Learned estimates of DFT results for known or invented materials (not simulated directly).

When bilayer PbSe2 is calculated with ML-r2SCAN+rVV10 (remark: this method failed a lab check), the work of separation is 0.34 J/m².
When trigonal Co3MnS4 (P-3m1) is calculated with ML-DFT-HSE06, the electronic permittivity is 10.
We ran ML-HSE06+SOC on the In0.125Al0.3125Ga0.5625Sb/Zn0.625Mg0.375Se0.1875Te0.8125 heterojunction on a (001) GaSb substrate (remark: this method failed a lab check) and found that its hole barrier from the first layer into the second is 1.0 eV.
When β-Al0.75In0.25GaO3/β-Al1.25Ga0.75O3 on β-Ga2O3(001) is calculated with an ML model of a dielectric-dependent hybrid+SOC (remark: this method failed a lab check), the hole barrier from the first layer into the second is 0.2 eV.
When Ba2PaP3 (C2/m) is calculated with ML-r2SCAN+rVV10, the bulk modulus is 61 GPa.
We ran ML-DFT-HSE06 on the (01-11) surface of Zr2N2S (P-3m1) (from the bulk band edges) and found that its ionization potential is 5.4 eV.
When amorphous La84Zr16 oxide is calculated with ML-r2SCAN with HSE06's shift (remark: a learned potential made the glass; this method failed a lab check), the estimated Tauc gap is 5.0 eV.
We ran ML-r2SCANh on cubic GeW2O8 (P2_13) and found that its static dielectric constant is 8.
We ran ML-r2SCAN+rVV10 on amorphous Au81Mg15Nb4 oxide (remark: a learned potential made the glass) and found that its Young's modulus is 61 GPa.
When the ML zirconium nitride chloride/cobalt(10-10) interface is calculated with ML-r2SCAN+rVV10 with HSE06 band edges (remark: this method failed a lab check), the electron barrier is 0.1 eV.
We ran ML-RPBE on the (110) surface of Al (I4/mmm) and found that its adsorption energy of H by RPBE is 0.0 eV.
When SrBi4Te7 (P-4n2) is calculated with ML-r2SCAN+rVV10, the hole mass is 0.7 m_e.